Surrogate-model predictions

ML-predicted r2SCAN+rVV10 gives the CoAl(110)/N-ended MoN(11−20) interface (remark: this method has passed no lab check, and failed one on pairs that react) an interface separation energy of 2.2 J/m^2.
ML-predicted r2SCAN+rVV10 gives Ti5Te4(110) grown on LaCu2(0001) a work of separation per unit area of 1.3 J/m^2.